Estimated by a model fitted to DFT

Calculations on the Lu_Si-V_O complex in α-quartz SiO2 with ML-predicted HSE06 yield a binding energy of the complex formed via Lu_Si(-1) + v_O(0) → Lu_Si–v_O(-1) of 0.7 eV. Calculations on In on Ga's site next to Lu on Ga's site in β-Ga2O3 with surrogate HSE06 yield a binding energy (attraction positive) for In_Ga(0) + Lu_Ga(0) → In_Ga–Lu_Ga(0) of -0.02 eV. With ML-estimated HSE06, we obtain for the nearest-neighbour configuration of Nb occupying one Hf site and a single Li interstitial in monoclinic HfO2 (P21/c) an association energy for Nb_Hf(+1) + Li_i(+1) → Nb_Hf–Li_i(+2) of -0.09 eV.